Estimates, from a fitted model

Columns: ML-estimated formation enthalpy [eV/atom]; ML-estimated incompressibility [gigapascals]
Ta0.19Zr0.81S2 (#227), -1.65 51
Be0.1Mg0.9O, -3.11 160
Na2C2S4, -0.49 19
InCaSiO4F, -3.01 110
Yb6O5 (#12), -3.00 110
TaI3, -0.54 19
PdMg2, -0.51 67
Si26Ni15, -0.32 160
Cs2O10W3, -2.29 60
Rb3InO3, -1.61 38
Al0.06Ga0.94N, -0.77 200
I2O7, -0.14 28
YbAl3Sb4, -0.46 53
BaP, -1.18 37
V3LiAs2O13, -2.02 66
FeY, -0.05 72